Surrogate-model predictions

compound	space group	system	functional	result
wurtzite ZnO	-	nearest-neighbor pair of Sr replacing a Zn atom and a Hf_Zn substitution	ML-HSE06	complex binding energy for total charge +2 0.1 eV
wurtzite AlN	P63mc	As on Al's site next to Y on Al's site	ML-predicted HSE06	binding energy for E_F pinned at mid-gap 0.19 eV